Surrogate-model predictions

Within ML-predicted HSE06 hybrid DFT, migration of the S interstitial in fluorite-type calcium fluoride (-2 charge state) is found to have a migration barrier of 1.1 eV.
Within ML-estimated r2SCAN meta-GGA, Ca migration by the vacancy mechanism in SiC (space group F-43m) (3C, on Si's site, paired with a vacancy of Si, charge -4) is found to have a migration barrier of 4.2 eV.
Within ML-r2SCAN meta-GGA, diffusion of the As_Ti-V_Ti complex in anatase titanium dioxide (-3 charge state) is found to have a migration barrier of 2.47 eV.
Within ML-estimated r2SCAN meta-GGA, P migration by the vacancy mechanism in HfO2 (space group Pca21) (polar orthorhombic, on O's site, paired with a vacancy of O, charge +3) is found to have a migration barrier of 1.7 eV.
Within ML-r2SCAN meta-GGA, migration of the Cr interstitial in diamond-cubic silicon (-1 charge state) is found to have a migration barrier of 0.84 eV.